Machine-learning estimates, not calculations

Calculations on fluorite-type NiSi2 (110) on rhombohedral Sb2Te3 (0001) with ML-r2SCAN+rVV10 (remark: this method failed a lab check: work of separation) yield a separation work of 0.45 J/m2. Calculations on cubic CoAl2O4 (100) on tetragonal ZrO2 (001) with ML-r2SCAN+rVV10 yield a separation work of 2.33 J/m2. Calculations on MAX-phase Zr2InN (10-10) on orthorhombic MoP2 (010) with ML-r2SCAN+rVV10 yield a separation work of 2.36 J/m2. Calculations on monoclinic Pt3Si (11-1) on hexagonal MoC (11-20) with ML-r2SCAN+rVV10 yield a separation work of 4.46 J/m2. With ML-r2SCAN+rVV10, we obtain for Fm-3m Rh(100) on Pnma YScO3(100) (remark: this method failed a lab check: work of separation) a separation work of 1.93 J/m2. With ML-r2SCAN+rVV10, we obtain for cubic FeNi3 (111) on tetragonal Sr4As2O (101) (remark: this method failed a lab check: work of separation) a separation work of 1.56 J/m2. With ML-r2SCAN+rVV10, we obtain for δ-ZnCl2 (010) on hexagonal GdInO3 (10-10) a separation work of 1.34 J/m2. Calculations on tetragonal PdHg (101) on tetragonal Dy2O2Te (102) with ML-r2SCAN+rVV10 (remark: this method failed a lab check: work of separation) yield a separation work of 0.75 J/m2. Calculations on orthorhombic Cu2SnTe3 (121) on tetragonal Hf5Te4 (100) with ML-r2SCAN+rVV10 yield a separation work of 1.07 J/m2. With ML-r2SCAN+rVV10, we obtain for Cmcm CrB(010) on P212121 KAs(001) (remark: this method failed a lab check: work of separation) a separation work of 0.81 J/m2. With ML-r2SCAN+rVV10, we obtain for the interface between Mg (0001) and TiO2 (101) (rutile structure) (remark: this method failed a lab check: a work of adhesion's change between two substrates) an ideal work of separation (W_sep) of 1.3 J/m2. With ML-r2SCAN+rVV10, we obtain for orthorhombic CoGe2 (111) on CrB-type NiB (111) a separation work of 2.31 J/m2. With ML-r2SCAN+rVV10, we obtain for R-3m Sr2NBr(10-11) on P4/nmm LaCuOSe(101) a separation work of 0.7 J/m2. With ML-r2SCAN+rVV10, we obtain for Pm-3n Nb3Sn(111) on Im-3m Li(111) a separation work of 1.96 J/m2. Calculations on tetragonal Ni3P (110) on tetragonal Ba2ZnN2 (101) with ML-r2SCAN+rVV10 (remark: this method failed a lab check: work of separation) yield a separation work of 0.8 J/m2. With ML-r2SCAN+rVV10, we obtain for rock-salt NdTe (100) on bcc Na (100) a separation work of 0.43 J/m2. Calculations on trigonal Pd3P2S8 (0001) on hexagonal CaIn2P2 (0001) with ML-r2SCAN+rVV10 yield a separation work of 0.56 J/m2. Calculations on fluorite-type NiSi2 (111) on tetragonal Fe2B (101) with ML-r2SCAN+rVV10 yield a separation work of 3.73 J/m2. With ML-r2SCAN+rVV10, we obtain for pyrite-type PdSb2 (100) on fluorite-type PrH2 (111) a separation work of 1.34 J/m2. Calculations on hexagonal Ti2InN (0001) on L10 NbIr (100) with ML-r2SCAN+rVV10 yield a separation work of 5.5 J/m2. Calculations on I-4 Zr3Te(110) on I4/mmm TiAl3(001) with ML-r2SCAN+rVV10 yield a separation work of 3.68 J/m2. With ML-r2SCAN+rVV10, we obtain for I4/m Ti4O5(101) on Fm-3m NaCl(110) (remark: this method failed a lab check: work of separation) a separation work of 0.87 J/m2. With ML-r2SCAN+rVV10, we obtain for monoclinic Nb6C5 (11-1) on bcc Nb (110) a separation work of 4.4 J/m2. With ML-r2SCAN+rVV10, we obtain for P4mm PbTiO3(100) on C2/m Y2Si2O7(010) a separation work of 1.99 J/m2.